rhombohedral PdCoO2 (01-15) contact to 1:2 ordered perovskite Ba3MgNb2O9 (0001)
functional: ML-r2SCAN+rVV10 with HSE06 band edges
remark: this method failed a lab check
p-type barrier height: 2.5 eV

hexagonal Hf3Al3C5 (0001) contact to rhombohedral CdCN2 (01-12)
functional: ML-r2SCAN+rVV10 with HSE06 band edges
remark: this method failed a lab check
p-type barrier height: 2.2 eV

cubic TiC (100) contact to perovskite YScO3 (001)
functional: ML-r2SCAN+rVV10 with HSE06 band edges
remark: this method failed a lab check
p-type barrier height: 3.0 eV

cubic TiN (100) contact to trigonal SrMg2Bi2 (0001)
functional: ML-r2SCAN+rVV10 with HSE06 band edges
remark: this method failed a lab check
p-type barrier height: 0.1 eV

hexagonal V2AlC (0001) contact to tetragonal Cu2HgGeS4 (110)
functional: ML-r2SCAN+rVV10 with HSE06 band edges
remark: this method failed a lab check
p-type barrier height: 0.7 eV

hexagonal ZrB2 (0001) contact to monoclinic ZnSiO3 (010)
functional: ML-r2SCAN+rVV10 with HSE06 band edges
remark: this method failed a lab check
p-type barrier height: 4.6 eV

hexagonal Ru (0001) contact to monoclinic Cu2SiS3 (010)
functional: ML-r2SCAN+rVV10 with HSE06 band edges
remark: this method failed a lab check
p-type barrier height: 1.2 eV

CsCl-type NdZn (110) contact to rhombohedral MoS2 (0001)
functional: ML-r2SCAN+rVV10 with HSE06 band edges
remark: this method failed a lab check; 4f levels left out
p-type barrier height: 1.0 eV

tetragonal Ba2Nb5O9 (001) contact to rhombohedral Ca2AsI (0001)
functional: ML-r2SCAN+rVV10 with HSE06 band edges
remark: this method failed a lab check
p-type barrier height: 1.7 eV

cubic Mo3Ga (110) contact to rhombohedral Bi2GeTe4 (0001)
functional: ML-r2SCAN+rVV10 with HSE06 band edges
remark: this method failed a lab check
p-type barrier height: 0.5 eV

trigonal V6C5 (0001) contact to cubic Cs2PtCl6 (100)
functional: ML-r2SCAN+rVV10 with HSE06 band edges
remark: this method failed a lab check
p-type barrier height: 1.9 eV

β′-TaRu (110) contact to cubic Cs2SnCl6 (100)
functional: ML-r2SCAN+rVV10 with HSE06 band edges
remark: this method failed a lab check
p-type barrier height: 3.3 eV

cubic BaMoO3 (110) contact to hexagonal BeO (11-20), coincidence cell 4
functional: ML-r2SCAN+rVV10 with HSE06 band edges
remark: this method failed a lab check
p-type barrier height: 4.3 eV

cubic LaMg (111) contact to trigonal Pr2O2Se (0001)
functional: ML-r2SCAN+rVV10 with HSE06 band edges
remark: this method failed a lab check; 4f levels left out
p-type barrier height: 2.6 eV

Pm-3m NbO(110) on Cmc21 SrBi2Ta2O9(110)
functional: ML-r2SCAN+rVV10 with HSE06 band edges
remark: this method failed a lab check
p-type barrier height: 3.5 eV

monoclinic Ni3Sn4 (100) contact to trigonal Li2ZrF6 (10-11)
functional: ML-r2SCAN+rVV10 with HSE06 band edges
remark: this method failed a lab check
p-type barrier height: 7.4 eV

rhombohedral PdCoO2 (0001) contact to tetragonal Ag2BaGeS4 (001)
functional: ML-r2SCAN+rVV10 with HSE06 band edges
remark: this method failed a lab check
p-type barrier height: 0.7 eV

orthorhombic Cu3Sn (001) contact to trigonal Sm2O2S (01-11)
functional: ML-r2SCAN+rVV10 with HSE06 band edges
remark: this method failed a lab check; 4f levels left out
p-type barrier height: 2.3 eV

C40 TaGe2 (10-10) contact to orthorhombic Rh2O3 (001)
functional: ML-r2SCAN+rVV10 with HSE06 band edges
remark: this method failed a lab check
p-type barrier height: 1.5 eV

P6222 NbSi2(0001) on Fm-3m BaO(100)
functional: ML-r2SCAN+rVV10 with HSE06 band edges
remark: this method failed a lab check
p-type barrier height: 3.0 eV

tetragonal CoGa3 (001) contact to trigonal CaSb2O6 (11-20)
functional: ML-r2SCAN+rVV10 with HSE06 band edges
remark: this method failed a lab check
p-type barrier height: 4.0 eV

bcc Ra (100) contact to cubic C (111), coincidence cell 4
functional: ML-r2SCAN+rVV10 with HSE06 band edges
remark: this method failed a lab check
p-type barrier height: 1.5 eV

trigonal Zr5Te6 (11-20) contact to monoclinic LaNbO4 (22-1)
functional: ML-r2SCAN+rVV10 with HSE06 band edges
remark: this method failed a lab check
p-type barrier height: 4.5 eV

fcc Cu (111) contact to perovskite YScO3 (110)
functional: ML-r2SCAN+rVV10 with HSE06 band edges
remark: this method failed a lab check
p-type barrier height: 3.3 eV